Predictions of a model fitted to DFT.

With ML-r2SCAN+rVV10 with HSE06 band edges, we obtain for Pm-3m ScRh3(110) on C2/c Y2GeO5(20-1) (remark: this method failed a lab check) an electron barrier of 1.7 eV.
With ML-r2SCAN+rVV10 with HSE06 band edges, we obtain for Pm-3n Nb3Pt(100) on F-43m GaSb(110) (remark: this method failed a lab check) an electron barrier of 0.5 eV.
With ML-r2SCAN+rVV10 with HSE06 band edges, we obtain for a film of cubic LuMg(110) on cubic InSb(110) (remark: this method failed a lab check) an electron barrier of -0.3 eV.
With ML-r2SCAN+rVV10 with HSE06 band edges, we obtain for Cmcm ScGe(001) on R-3m Sr2NI(0001) (remark: this method failed a lab check) an electron barrier of 0.4 eV.
With ML-r2SCAN+rVV10 with HSE06 band edges, we obtain for a film of cubic Nb3Ge(111) on rhombohedral LaAlO3(0001) (remark: this method failed a lab check) an electron barrier of 1.0 eV.
With ML-r2SCAN+rVV10 with HSE06 band edges, we obtain for a film of trigonal Sb2Te(0001) on tetragonal Ag2BaGeS4(001) (remark: this method failed a lab check) an electron barrier of 0.8 eV.
Calculations on a film of orthorhombic YGe(001) on rhombohedral Ga2O3(01-12) with ML-r2SCAN+rVV10 with HSE06 band edges (remark: this method failed a lab check) yield an electron barrier of 0.5 eV.
Calculations on a film of orthorhombic VB(010) on cubic ZnSe(110) with ML-r2SCAN+rVV10 with HSE06 band edges (remark: this method failed a lab check) yield an electron barrier of 0.7 eV.
Calculations on a film of cubic AcH2(110) on tetragonal MgAs4(100) with ML-r2SCAN+rVV10 with HSE06 band edges (remark: this method failed a lab check) yield an electron barrier of 0.5 eV.
Calculations on I-4 Ni3P(110) on Fm-3m CdO(100) with ML-r2SCAN+rVV10 with HSE06 band edges (remark: this method failed a lab check) yield an electron barrier of -0.9 eV.
With ML-r2SCAN+rVV10 with HSE06 band edges, we obtain for a film of orthorhombic HfSi2(010) on tetragonal BaSrTi2O6(110) [perovskite (100)] (remark: this method failed a lab check) an electron barrier of 0.2 eV.
Calculations on a film of tetragonal TaAs(001) on monoclinic Ba3P14(011) with ML-r2SCAN+rVV10 with HSE06 band edges (remark: this method failed a lab check) yield an electron barrier of 1.2 eV.
Calculations on Fm-3m Pd(111) on I-43m Ca4Al6O13(100) with ML-r2SCAN+rVV10 with HSE06 band edges (remark: this method failed a lab check) yield an electron barrier of 2.7 eV.
Calculations on a film of orthorhombic ZrPtGe(001) on monoclinic NiWO4(010) with ML-r2SCAN+rVV10 with HSE06 band edges (remark: this method failed a lab check) yield an electron barrier of 0.5 eV.
With ML-r2SCAN+rVV10 with HSE06 band edges, we obtain for a film of trigonal Sb2Te(0001) on monoclinic Ba2TiO4(10-1) (remark: this method failed a lab check) an electron barrier of 3.0 eV.
Calculations on a film of cubic YAg(100) on cubic ZnAl2O4(100) with ML-r2SCAN+rVV10 with HSE06 band edges (remark: this method failed a lab check) yield an electron barrier of 1.8 eV.
With ML-r2SCAN+rVV10 with HSE06 band edges, we obtain for a film of cubic PrMg(100) on orthorhombic CdUO4(010) (remark: this method failed a lab check; 4f levels left out) an electron barrier of 0.6 eV.
With ML-r2SCAN+rVV10 with HSE06 band edges, we obtain for a film of tetragonal NbPd3(001) on tetragonal CaWO4(101), fit 4 (remark: this method failed a lab check) an electron barrier of 0.9 eV.
With ML-r2SCAN+rVV10 with HSE06 band edges, we obtain for a film of hexagonal TaB2(0001) on rhombohedral CdCl2(0001) (remark: this method failed a lab check) an electron barrier of 1.0 eV.
With ML-r2SCAN+rVV10 with HSE06 band edges, we obtain for a film of cubic Ta(100) on cubic Bi4Si3O12(100) (remark: this method failed a lab check) an electron barrier of 2.1 eV.
Calculations on P6/mmm TaB2(0001) on Pnma SrTa2O6(100) with ML-r2SCAN+rVV10 with HSE06 band edges (remark: this method failed a lab check) yield an electron barrier of 0.4 eV.
With ML-r2SCAN+rVV10 with HSE06 band edges, we obtain for a film of rhombohedral B13C2(0001) on orthorhombic SiB3(110) (remark: this method failed a lab check) an electron barrier of 1.0 eV.
With ML-r2SCAN+rVV10 with HSE06 band edges, we obtain for a film of cubic Al(111) on orthorhombic Ca2SnO4(010), fit 4 (remark: this method failed a lab check) an electron barrier of 0.7 eV.
With ML-r2SCAN+rVV10 with HSE06 band edges, we obtain for Pmmn CuTe(001) on F-43m ScPdSb(110) (remark: this method failed a lab check) an electron barrier of 0.5 eV.